Surrogate-model predictions

film of cobalt (101̄1) [P6₃/mmc] on InGaO₃ (0001) [P6₃/mmc]
functional: ML-predicted r²SCAN+rVV10
remark: this method failed a lab check: work of separation
work of interfacial separation: 1.84 J m⁻²

molybdenum (110)/Al-terminated aluminum diboride (0001) stack
functional: ML-predicted r²SCAN+rVV10
remark: this method has passed no lab check, and failed one on pairs that react
work of separation (WoS): 4.68 J m⁻²